Neural-network predictions for real and hypothetical materials.

At the ML-r2SCAN level, an amorphous SiO2/HfO2 stack with an oxide layer whose cations are 75% lithium and 25% titanium (remark: a learned potential made the glass; this method failed a lab check; the HfO2 is largely crystalline) shows a threshold voltage shift of -0.780 V. According to ML-r2SCAN, amorphous SiO2/HfO2 with an oxide layer of 75% P and 25% Nb (remark: a learned potential made the glass; this method failed a lab check; the HfO2 is largely crystalline) has a threshold voltage shift of -0.473 V. At the ML-r2SCAN level, amorphous SiO2/HfO2 with an oxide layer of W, at 3.6×10¹⁴ cations/cm² (remark: a learned potential made the glass; this method failed a lab check; the HfO2 is largely crystalline) shows a threshold voltage shift of -0.222 V. According to ML-r2SCAN, amorphous SiO2/HfO2 with an oxide layer of 50% Dy and 50% Mo (remark: a learned potential made the glass; this method failed a lab check; the HfO2 is largely crystalline) has a threshold voltage shift of -0.237 V.